crystal & space group & theory & transverse sound velocity [km s⁻¹] \\
\hline
ScAsO$_3$ & R3m & ML-r²SCAN & 2.99 \\
Ba$_3$Rh$_4$V$_4$ & Immm & ML-r²SCAN & 1.72 \\
Se$_4$SnS$_8$ & R-3m & ML-r²SCAN & 2.13 \\
TiGe$_3$O$_8$ & C2/m & ML-r²SCAN & 5.00 \\
EuRhAl$_4$Ge$_2$ & P4/mmm & ML-r²SCAN & 2.97 \\
Li$_4$MgZn$_4$Fe$_2$Se$_{13}$ & P1 & ML-r²SCAN & 1.84 \\
ScInIrO$_6$ & P321 & ML-r²SCAN & 3.18 \\
Mg$_2$RuIr & I4/mmm & ML-r²SCAN & 2.69 \\
C$_{10}$H$_{10}$Cl$_6$N$_2$O$_2$U & P-1 & ML-r²SCAN+rVV10 & 1.47 \\
tetragonal Bi$_2$ZnSr & I4/mmm & ML-r²SCAN+rVV10 & 1.70 \\
SrCa8Eu3Mn4F32 & P-1 & ML-r²SCAN+U & 2.77 \\
Mg3Pt6HgGa2 & P3 & ML-r²SCAN & 1.86 \\
Ba$_2$Hf$_6$O$_{13}$ & C2/m & ML-r²SCAN+U & 2.73 \\
LiNbO$_3$ & P2$_1$3 & ML-r²SCAN & 3.35 \\
In$_2$MgIr$_2$ & Immm & ML-r²SCAN & 2.16 \\
BaSb$_2$F$_{12}$ & P-1 & ML-r²SCAN+rVV10 & 1.90 \\
V$_2$IrC & P6$_3$/mmc & ML-r²SCAN & 3.73 \\
CoSbON$_2$ & C222$_1$ & ML-r²SCAN & 3.17 \\
Nb2GaCo5RuPt3 & P3m1 & ML-r²SCAN & 2.75 \\
Nb$_3$V$_2$W$_3$ & Immm & ML-r²SCAN & 2.53 \\
Y$_3$TbS$_4$ & Cmmm & ML-r²SCAN & 3.01 \\
Ti$_3$Ga$_2$Si$_3$Se$_6$S$_9$ & Cc & ML-r²SCAN+rVV10 & 2.18 \\
C$_5$H$_7$N$_3$OS$_2$ & P-1 & ML-r²SCAN+rVV10 & 2.12 \\
BaCoTeO$_6$ & C2 & ML-r²SCAN+U & 2.88 \\